Approximate values from a learned model (not calculations).

crystal; space group; functional; birefringence
Ca2O9PbSe3; P-1; ML-DFT-HSE06; 0.084
ScAl(BS3)2; R-3; ML-DFT-r2SCAN; 0.339
MgBe4(CN2)5; I-4; ML-r²SCANh, of the electrons alone, at long wavelengths; 0.471
BO(OH); Pmn21; ML-DFT-r2SCAN; 0.073
Ga2MgZrO6; Ibca; ML-HSE06, of the electrons alone, at long wavelengths; 0.038
Au2BaBr12; P-43m; ML-DFT-HSE06; 0.000
BiRbSe2; R-3m; ML-DFT-HSE06; 0.763
As10CdRb4Zn; P21; ML-DFT-HSE06; 0.427
cubic antiperovskite Mg3NP; -; ML-DFT-r2SCAN; 0.000
Al7Nb7O32SbTl3; P21/m; ML-DFT-HSE06; 0.075
GeO4Ti; I-4m2; ML-DFT-r2SCAN; 0.044
GeHf3O8; I-42m; ML-r²SCAN, of the electrons alone, at long wavelengths; 0.070
Ga5O12Sc3; I4/mmm; ML-r²SCANh, of the electrons alone, at long wavelengths; 0.008
Br5CdRb3; I4/mcm; ML-DFT-HSE06; 0.010
Mg6Nb10O40Sr9; R-3m; ML-DFT-HSE06; 0.069
In3O6Y; P21/m; ML-r²SCANh, of the electrons alone, at long wavelengths; 0.046
AgPbSe2Tl; P-3m1; ML-DFT-HSE06; 0.114
InNaO3Rb2; Cmme; ML-DFT-HSE06; 0.047
Rb4BaAg3Te3As3; Cc; ML-r²SCAN and r²SCAN+rVV10; 0.595
double perovskite CoIrLa2O6; -; ML-DFT-HSE06; 0.118
IrO3Se; P21/m; ML-DFT-HSE06; 0.320
BCdCuMgS4; Imma; ML-DFT-r2SCAN; 0.099
NbCu3MoO9; P-1; ML-r²SCAN and r²SCAN+rVV10; 0.598
CdNiO12V4; P-1; ML-HSE06, on the structure from r²SCAN+U, of the electrons alone, at long wavelengths; 0.158
caesium cadmium bromide; Pna21; ML-r²SCAN and r²SCAN+rVV10; 0.025
In2K2Mn2Se3Te3; P-1; ML-DFT-HSE06; 0.277
Co2GaNa3O6; C2/m; ML-r²SCAN+U, of the electrons alone, at long wavelengths; 0.407
ZnGeSe; Pmn21; ML-r²SCAN and r²SCAN+rVV10; 0.338
ClFO18Te6Zn7; R-3; ML-r²SCAN+U and HSE06; 0.056
Ba3Ta2O8; R-3m; ML-r²SCANh, of the electrons alone, at long wavelengths; 0.023
CFNSeSn; Pnma; ML-DFT-HSE06; 0.327
Ba4Te3S; P2/c; ML-r²SCAN and r²SCAN+rVV10; 0.006